{"formula": "ordered GaSi0.75Sn0.25Te3", "sg": "Pbca, #61", "xc": "ML-r²SCAN+rVV10", "mean lattice thermal conductivity with one isotope of each element at 300 K by the Boltzmann equation in r2SCAN [W/(m K)]": 0.61}
{"formula": "Sc2VO4", "sg": "P-1", "case": "at 300 K", "xc": "ML-r²SCAN+U", "isotopically pure lattice thermal conductivity [W/(m K)]": 16.2}
{"formula": "ZnZrO3 (zinc zirconium oxide)", "sg": "Pc, #7", "case": "absolute temperature 300 K", "xc": "ML-r²SCAN", "isotopically pure lattice thermal conductivity [W/(m K)]": 3.05}
{"formula": "Mg3Mo2O9 (magnesium molybdenum oxide)", "sg": "C222, #21", "case": "absolute temperature 300 K", "xc": "ML-r²SCAN", "isotopically pure lattice thermal conductivity [W/(m K)]": 2.89}
{"formula": "ZrOS", "sg": "P6322, #182", "case": "temperature: 300", "xc": "ML-r²SCAN", "mean lattice thermal conductivity with one isotope of each element at 300 K by the Boltzmann equation in r2SCAN [W/(m K)]": 10.3}
{"formula": "PdThS2 (palladium thorium sulfide)", "sg": "P3m1, #156", "case": "temperature: 300", "xc": "ML-r²SCAN+rVV10", "mean lattice thermal conductivity with one isotope of each element at 300 K by the Boltzmann equation in r2SCAN [W/(m K)]": 1.97}
{"formula": "CsMgH3 (cesium magnesium hydride)", "sg": "R-3m, #166", "case": "absolute temperature 300 K", "xc": "ML-r²SCAN", "isotopically pure lattice thermal conductivity [W/(m K)]": 4.6}
{"formula": "Ca4Sb2O9", "sg": "P-3c1", "xc": "ML-r²SCAN", "mean lattice thermal conductivity with one isotope of each element at 300 K by the Boltzmann equation in r2SCAN [W/(m K)]": 5.7}
{"formula": "Sr2FeTeO6", "sg": "P21/c", "case": "at 300 K", "xc": "ML-r²SCAN+U", "isotopically pure lattice thermal conductivity [W/(m K)]": 2.44}
{"formula": "Cs8TiSnAs6", "sg": "Cc", "case": "at 300 K", "xc": "ML-r²SCAN", "isotopically pure lattice thermal conductivity [W/(m K)]": 0.271}
{"formula": "SrCa5Se6 (strontium calcium selenide)", "sg": "C2/m, #12", "case": "absolute temperature 300 K", "xc": "ML-r²SCAN+rVV10", "isotopically pure lattice thermal conductivity [W/(m K)]": 10.1}
{"formula": "Ba2Ru2O7 (barium ruthenium oxide)", "sg": "Cm, #8", "case": "absolute temperature 300 K", "xc": "ML-r²SCAN+U", "isotopically pure lattice thermal conductivity [W/(m K)]": 2.06}
{"formula": "Rb2Ba4SiAs2", "sg": "I4/mmm, #139", "case": "temperature: 300", "xc": "ML-r²SCAN", "mean lattice thermal conductivity with one isotope of each element at 300 K by the Boltzmann equation in r2SCAN [W/(m K)]": 0.73}
{"formula": "CaS2 (calcium sulfide)", "sg": "Pa-3, #205", "xc": "ML-r²SCAN+rVV10", "mean lattice thermal conductivity with one isotope of each element at 300 K by the Boltzmann equation in r2SCAN [W/(m K)]": 4.0}
{"formula": "RbLa2AgS4 (rubidium lanthanum silver sulfide)", "sg": "R32, #155", "xc": "ML-r²SCAN", "mean lattice thermal conductivity with one isotope of each element at 300 K by the Boltzmann equation in r2SCAN [W/(m K)]": 1.12}
{"formula": "ZnRh2O4 (zinc rhodium oxide)", "sg": "P2/m, #10", "xc": "ML-r²SCAN", "mean lattice thermal conductivity with one isotope of each element at 300 K by the Boltzmann equation in r2SCAN [W/(m K)]": 6.9}
{"formula": "RbKZn2AsP", "sg": "P3m1", "case": "temperature: 300", "xc": "ML-r²SCAN+rVV10", "mean lattice thermal conductivity with one isotope of each element at 300 K by the Boltzmann equation in r2SCAN [W/(m K)]": 3.3}
{"formula": "HfMg3Bi2W2O14", "sg": "Cmmm", "case": "at 300 K", "xc": "ML-r²SCAN", "isotopically pure lattice thermal conductivity [W/(m K)]": 3.02}
{"formula": "InSiSbS6", "sg": "I-4, #82", "case": "temperature: 300", "xc": "ML-r²SCAN+rVV10", "mean lattice thermal conductivity with one isotope of each element at 300 K by the Boltzmann equation in r2SCAN [W/(m K)]": 2.44}
{"formula": "Ca3Ti5O12 (calcium titanium oxide)", "sg": "Ia-3d, #230", "xc": "ML-r²SCAN", "mean lattice thermal conductivity with one isotope of each element at 300 K by the Boltzmann equation in r2SCAN [W/(m K)]": 3.3}
{"formula": "C16H15NO5", "sg": "P21, #4", "case": "absolute temperature 300 K", "xc": "ML-r²SCAN", "isotopically pure lattice thermal conductivity [W/(m K)]": 1.24}
{"formula": "NiHfO3 (nickel hafnium oxide)", "sg": "P-1, #2", "case": "absolute temperature 300 K", "xc": "ML-r²SCAN", "isotopically pure lattice thermal conductivity [W/(m K)]": 6.7}
{"formula": "ZnF2 (zinc fluoride)", "sg": "Fm-3m, #225", "case": "absolute temperature 300 K", "xc": "ML-r²SCAN", "isotopically pure lattice thermal conductivity [W/(m K)]": 6.0}
{"formula": "Rb2Zn2Hg2Te3S2", "sg": "R3m", "xc": "ML-r²SCAN+rVV10", "mean lattice thermal conductivity with one isotope of each element at 300 K by the Boltzmann equation in r2SCAN [W/(m K)]": 0.61}
{"formula": "chalcopyrite AgGaTe2", "case": "temperature: 300", "xc": "ML-r²SCAN", "mean lattice thermal conductivity with one isotope of each element at 300 K by the Boltzmann equation in r2SCAN [W/(m K)]": 1.78}
{"formula": "CuMg2GaS4 (copper magnesium gallium sulfide)", "sg": "C2, #5", "case": "temperature: 300", "xc": "ML-r²SCAN", "mean lattice thermal conductivity with one isotope of each element at 300 K by the Boltzmann equation in r2SCAN [W/(m K)]": 6.0}
{"formula": "MgTeO4", "sg": "C2/m, #12", "case": "absolute temperature 300 K", "xc": "ML-r²SCAN", "isotopically pure lattice thermal conductivity [W/(m K)]": 13.9}
{"formula": "ordered ZnGa3SnAs0.5P4.5", "sg": "C2, #5", "case": "temperature: 300", "xc": "ML-r²SCAN+rVV10", "mean lattice thermal conductivity with one isotope of each element at 300 K by the Boltzmann equation in r2SCAN [W/(m K)]": 45}
{"formula": "Ca2Cu5CoO8 (calcium copper cobalt oxide)", "sg": "P-4m2, #115", "case": "absolute temperature 300 K", "xc": "ML-r²SCAN+U", "isotopically pure lattice thermal conductivity [W/(m K)]": 6.2}
{"formula": "ordered W0.75Mo0.25Se2", "sg": "P-6m2, #187", "case": "absolute temperature 300 K", "xc": "ML-r²SCAN+rVV10", "isotopically pure lattice thermal conductivity [W/(m K)]": 42}
{"formula": "BaB7AsP8", "sg": "R3m, #160", "xc": "ML-r²SCAN+rVV10", "mean lattice thermal conductivity with one isotope of each element at 300 K by the Boltzmann equation in r2SCAN [W/(m K)]": 26.2}
{"formula": "Rb6In3As5", "sg": "Cmcm", "xc": "ML-r²SCAN+rVV10", "mean lattice thermal conductivity with one isotope of each element at 300 K by the Boltzmann equation in r2SCAN [W/(m K)]": 0.43}